Estimates for ideal, clean interfaces

We ran ML-estimated r2SCAN+rVV10 on Mo(110) on TeO2(101) (paratellurite structure) (remark: this method failed a lab check: a work of adhesion's change between two substrates) and found that its work of separation is 3 J/m².
When hexagonal MnAs(10-10) covered by rhombohedral Ni3S2(10-11) is calculated with ML-estimated r2SCAN+rVV10, the work of separation is 1 J/m².
We ran ML-estimated r2SCAN+rVV10 on Au(001) on a MoC(10−10) substrate (remark: this method has passed no lab check, and failed one on pairs that react) and found that its work of separation is 2.8 J/m².
We ran ML-estimated r2SCAN+rVV10 on cubic ZnTe(110) covered by tetragonal ZrSiSe(001) (remark: this method failed a lab check: work of separation) and found that its work of separation is 0.2 J/m².